| Compound | Symmetry | Functional | Shear elastic modulus [GPa] |
|---|---|---|---|
| Zr26Pd27Sn27 | F-43m | ML-r2SCAN | 54 |
| Y3(CrO4)2·4H2O | P2_1/c, #14 | ML-r2SCAN+U | 51 |
| Mn2TiSnO6 | R3 | ML-r2SCAN+U | 75 |
| ReNi | R-3m | ML-r2SCAN | 120 |